Q: What does ML-DFT-r2SCAN give for amorphous Si35La25Al22Sc18 oxide (remark: a learned potential made the glass)?
A: The per-atom formation energy is -3.3 eV/atom.

Task: estimate the ML-r2SCAN+D4 result for AsSe4Y5 (#71).
Answer: E_form -2.0 eV/atom

Q: What does ML-r2SCAN+rVV10 give for the IrTe2–1L HfSe2 interface?
A: The energy per unit area to separate the interface into unrelaxed slabs is 0.3 J/m^2.

Q: What does ML-r2SCAN+rVV10 with HSE06 band edges give for BiO2(11-1) [C2/c] covered by Zr2N2S(0001) [P63/mmc]?
A: The band offset VBM(Zr2N2S) − VBM(BiO2) is 1.7 eV.

Q: What does ML-DFT-r2SCAN give for LiCdSn2F8 (C2/m)?
A: The E_form is -2.5 eV/atom.

Task: estimate the ML-r2SCAN, quasi-harmonic to first order result for HfZrO4 (I41md).
Answer: r2SCAN-calculated average linear thermal expansivity at T = 300 K 3 ppm/K

Q: What does ML-r2SCAN+rVV10 give for a (10-11)-oriented surface of InPSZn (#160)?
A: The surface energy is 0.8 J/m^2.

Task: estimate the ML-r2SCAN with HSE06 band edges result for Zn on Ge's site in Ag2ZnGeSe4 (I-4) (in the growth that favours it most) (remark: further charges may be stable).
Answer: formation energy (E_F = E_g/2) 1.2 eV

Q: What does ML-r2SCAN+rVV10 with HSE06 band edges give for a Cd(10-11) [P63/mmc] contact on AgI(100) [F-43m] (remark: this method failed a lab check)?
A: The electron injection barrier is 1.1 eV.

Task: estimate the ML-DFT-r2SCAN result for BaRhAl11 (C2/m).
Answer: E_form -0.3 eV/atom

Q: What does ML-DFT-r2SCAN give for AuMn4Pd3 (#139)?
A: The predicted energy gap is 0.0 eV.

Q: What does ML-r2SCAN with HSE06's shift give for glassy As12S12Te76 (remark: a learned potential made the glass; this method failed a lab check)?
A: The predicted Tauc optical gap is 0.6 eV.

Task: estimate the ML-r2SCAN+rVV10 result for I6Mg4S3Sn2 (#44).
Answer: E_form -1.1 eV/atom

Task: estimate the ML-r2SCAN+U result for a (101)-oriented surface of CaCu5O6 (#131).
Answer: ionization energy 4.9 eV

Task: estimate the ML-DFT-r2SCAN result for InNb (#221).
Answer: E_form 0.1 eV/atom

Q: What does ML-r2SCAN+rVV10 give for BaI2(100) [Pnma] on top of CoGa3(111) [P42/mnm] (remark: this method failed a lab check)?
A: The work of separation is 0.5 J/m^2.

Q: What does ML-r2SCAN+rVV10 give for amorphous Y68Al15B10Hf7 oxynitride with 12% N (remark: a learned potential made the glass)?
A: The energy of formation ΔE_f is -3.4 eV/atom.

Q: What does ML-DFT-r2SCAN give for AlCsF6Mg (#2)?
A: The bulk modulus B is 46 GPa.

Task: estimate the ML-r2SCAN+rVV10 with HSE06 band edges result for P-6m2 ZrTe(10-10) on P63/mmc MoSe2(0001) (remark: this method failed a lab check).
Answer: electron injection barrier 0.8 eV

Task: estimate the ML-r2SCAN+rVV10 result for LaS4V (#125).
Answer: bulk modulus B 57 GPa

Task: estimate the ML-DFT-r2SCAN result for a dilute Mn solute in Ti (Im-3m).
Answer: heat of solution ΔH_sol from the pure element -0.1 eV

Task: estimate the ML-r2SCAN+U result for GeIn2MnO6 (#148).
Answer: m_h 5 m_e

Q: What does ML-r2SCAN+rVV10 give for NbN(10-10) [P-6m2] on top of WSe2(0001) [P63/mmc] (remark: this method failed a lab check)?
A: The work of separation is 0.4 J/m^2.

Q: What does ML-r2SCAN+rVV10 with HSE06 band edges give for fluorite-structured PbF2(111) covered by Ag(111)?
A: The electron injection barrier is 2.2 eV.